Surrogate-model predictions

{"formula": "InGaZnO4", "sg": "P2/m", "case": "complex formed by a calcium-for-indium substitution and a hafnium-for-gallium substitution, ordered alloy structure", "xc": "surrogate HSE06 hybrid DFT", "binding energy (positive if they attract) (Ca_In(-1) + Hf_Ga(+1) → Ca_In–Hf_Ga(0)) [eV]": 0.42}
{"formula": "Si", "case": "complex formed by silver on a lattice site and the silicon self-interstitial", "xc": "ML-HSE06 hybrid DFT", "remark": "shallow levels aren't counted", "transition level above valence band (0/-1) [eV]": 1.04}
{"formula": "Ge", "case": "complex formed by indium on a lattice site and platinum on a lattice site", "xc": "surrogate HSE06 hybrid DFT", "binding energy (positive if they attract) (Fermi level at the valence band's top) [eV]": 0.7}
{"formula": "hexagonal GeO2", "case": "complex formed by a calcium-for-germanium substitution and a magnesium-for-germanium substitution", "xc": "estimated HSE06 hybrid DFT", "binding energy (positive if they attract) (Ca_Ge(-1) + Mg_Ge(0) → Ca_Ge–Mg_Ge(-1)) [eV]": 2.26}
{"formula": "4H-SiC", "case": "complex formed by an oxygen-for-silicon substitution and a titanium-for-silicon substitution", "xc": "ML-estimated HSE06 hybrid DFT", "binding energy (positive if they attract) (Fermi level at the valence band's top) [eV]": 0.42}
{"formula": "ferroelectric orthorhombic HfO2", "case": "complex formed by a nitrogen-for-oxygen substitution and sodium in an interstitial position", "xc": "ML-predicted HSE06 hybrid DFT", "binding energy (positive if they attract) (Fermi level at mid-gap) [eV]": 0.32}
{"formula": "α-quartz SiO2", "case": "complex formed by a germanium-for-silicon substitution and a sodium-for-silicon substitution", "xc": "estimated HSE06 hybrid DFT", "binding energy (positive if they attract) (Ge_Si(0) + Na_Si(-3) → Ge_Si–Na_Si(-3)) [eV]": 0.11}
{"formula": "GaN", "case": "complex formed by a scandium-for-gallium substitution and vanadium in an interstitial position", "xc": "surrogate HSE06 hybrid DFT", "remark": "shallow levels aren't counted", "transition level above valence band (+3/+2) [eV]": 1.19}
{"formula": "β-Ga2O3", "case": "complex formed by a silicon-for-oxygen substitution and nickel in an interstitial position", "xc": "surrogate HSE06 hybrid DFT", "remark": "shallow levels aren't counted", "transition level above valence band (+2/+1) [eV]": 2.51}
{"formula": "α-Al2O3", "sg": "R-3c", "case": "complex formed by a tin-for-aluminum substitution and an yttrium-for-aluminum substitution", "xc": "ML-HSE06 hybrid DFT", "binding energy (positive if they attract) (Sn_Al(+1) + Y_Al(0) → Sn_Al–Y_Al(+1)) [eV]": 0.12}
{"formula": "InP", "case": "complex formed by an arsenic-for-indium substitution and a tungsten-for-indium substitution", "xc": "ML-estimated HSE06 hybrid DFT", "remark": "shallow levels aren't counted", "transition level above valence band (+1/0) [eV]": 1.28}
{"formula": "zinc-blende CdTe", "sg": "F-43m", "case": "Be on Cd's site next to a vacancy of Cd", "xc": "ML-HSE06 hybrid DFT", "binding energy (positive if they attract) (Be_Cd(0) + v_Cd(0) → Be_Cd–v_Cd(0)) [eV]": 0.15}
{"formula": "rhombohedral perovskite LaAlO3", "case": "complex formed by a hafnium-for-aluminum substitution and an yttrium-for-aluminum substitution", "xc": "surrogate HSE06 hybrid DFT", "remark": "shallow levels aren't counted", "transition level above valence band (+2/+1) [eV]": 0.15}
{"formula": "zinc-blende Si0.5Ge0.5", "case": "complex formed by an oxygen-for-silicon substitution and the silicon vacancy, ordered alloy structure", "xc": "estimated HSE06 hybrid DFT", "binding energy (positive if they attract) (O_Si(+1) + v_Si(0) → O_Si–v_Si(+1)) [eV]": 1.33}
{"formula": "AlN", "case": "complex formed by lithium in an interstitial position and the nitrogen self-interstitial", "xc": "surrogate HSE06 hybrid DFT", "remark": "shallow levels aren't counted", "transition level above valence band (+1/0) [eV]": 1.88}
{"formula": "β-Si3N4", "case": "complex formed by the nitrogen vacancy and vanadium in an interstitial position", "xc": "estimated HSE06 hybrid DFT", "remark": "shallow levels aren't counted", "transition level above valence band (-1/-2) [eV]": 4.8}